Surrogate-model predictions

compound & space group & case & theory & remark & result \\
\hline
Ga2O3 & C2/m & N hopping via vacancies, β-phase, on O's site, paired with a vacancy of O, charge +3 & surrogate HSE06 & - & activation energy for migration 2.14 eV \\
SiGe, ordered as zinc blende (the real alloy is random) & - & nearest-neighbour pair of K at an interstitial site and one S atom in place of a host Ge atom & surrogate HSE06 & - & binding energy of the pair in charge state +2 -0.03 eV \\
bulk 2H-WSe2 & - & nearest-neighbor pair of Si replacing a Se atom and Hf substituting for W & ML-HSE06 & shallow levels aren't counted & transition level for 0/-1 relative to the VBM 0.36 eV \\
θ-Al2O3 & C2/m & Ta_Al-V_O pair & ML-HSE06 & shallow levels aren't counted & transition level above valence band (+1/0) 4.83 eV \\
sinoite (Si2N2O) & - & nearest-neighbour pair of Y on the Si sublattice and Na occupying one Si site & surrogate HSE06 & shallow levels aren't counted & +2/+1 level, VBM-referenced 0.25 eV \\
monoclinic HfO2 & - & Cd_Hf-S_O pair & surrogate HSE06 & - & complex binding energy for total charge -2 0.81 eV \\
ZrO2 & P42/nmc & mobile interstitial Fe [+1], tetragonal & ML-estimated r2SCAN & - & migration barrier 1.75 eV \\
c-Si & - & Na_i defect and Ag on the Si sublattice on neighbouring sites & estimated HSE06 & - & Fermi-level-dependent binding energy at the conduction band's bottom 1.14 eV \\
SiC & P63mc & Ru_C bound to a nearest-neighbour C vacancy in charge state +1, 4H & surrogate r2SCAN & - & diffusion barrier 4.86 eV \\
cubic AlAs & - & nearest-neighbor pair of a manganese atom at an interstitial site and fluorine substituting for arsenic & surrogate HSE06 & shallow levels aren't counted & transition level above valence band (0/-1) 1.58 eV \\
wurtzite AlN & - & Fe on Al's site next to Si on Al's site & ML-estimated HSE06 & - & binding energy at E_F = mid-gap 0.1 eV \\
rhombohedral LaAlO3 & - & B atom occupying an Al site paired with interstitial Ni & ML-HSE06 & shallow levels aren't counted & +2/+1 thermodynamic level (from VBM) 2.37 eV \\
C & Fd-3m & As atom at an interstitial site with charge -1, diamond-cubic & surrogate r2SCAN & - & migration enthalpy 4.15 eV \\
ZrSiO4 & I41/amd & Ca occupying one Si site paired with a single F atom replacing O at nearest-neighbour distance & ML-estimated HSE06 & - & binding energy (positive if they attract) (Ca_Si(-2) + F_O(+1) → Ca_Si–F_O(-1)) 1.84 eV \\
β-Si3N4 & - & Re on the Si sublattice adjacent to a single Ba atom replacing Si & ML-estimated HSE06 & shallow levels aren't counted & +1/0 level, VBM-referenced 1.42 eV \\
orthorhombic YF3 & - & interstitial Sb atoms in the +1 charge state & ML-predicted HSE06 & - & long-range migration barrier 0.95 eV \\
α-quartz GeO2 & P3121 & nearest-neighbour pair of the Fe-on-Ge substitution and Y occupying one Ge site & ML-predicted HSE06 & shallow levels aren't counted & E(0/-1) − E_VBM 2.2 eV \\
hafnon, HfSiO4 & - & As_O with a neighbouring V_O with charge +3 & surrogate HSE06 & - & energy barrier for diffusion (excluding formation) 2.72 eV \\
HfZrO4 & Pc & substitutional F on the O sublattice next to In on the Hf site, an ordered alloy & ML-estimated HSE06 & shallow levels aren't counted & +1/0 level, VBM-referenced 0.44 eV \\
bulk 2H-MoS2 & - & Cr_i defect as a nearest neighbour of one I atom in place of a host S atom & ML-estimated HSE06 & - & neutral complex dissociation energy 0.02 eV \\
ZnS & F-43m & Li interstitial in charge state +1, zinc-blende & ML-r2SCAN & - & rate-limiting migration barrier 0.57 eV \\
fluorite CeO2 & - & Mo atom occupying a Ce site next to Na substituting for Ce & ML-estimated HSE06 & - & defect-pair binding energy for Mo_Ce(+2) + Na_Ce(0) → Mo_Ce–Na_Ce(+2) 0.55 eV \\
wurtzite GaN & - & C at a N site paired with Y substituting for Ga & ML-HSE06 & shallow levels aren't counted & ε(0/-1) above the valence band maximum 1.4 eV \\
rutile SnO2 & P42/mnm & W at a site normally held by Sn adjacent to the Sn monovacancy & ML-HSE06 & - & binding energy for W_Sn(+2) + v_Sn(-3) → W_Sn–v_Sn(-1) 3.96 eV \\
α-quartz SiO2 & - & Na_i-O_i pair & ML-predicted HSE06 & - & E_B (neutral) 4.86 eV \\
rutile TiO2 & - & Sb replacing a Ti atom beside substitutional Ag on the Ti sublattice & ML-estimated HSE06 & - & binding energy (positive if they attract) (Ag_Ti(-1) + Sb_Ti(+1) → Ag_Ti–Sb_Ti(0)) 0.14 eV \\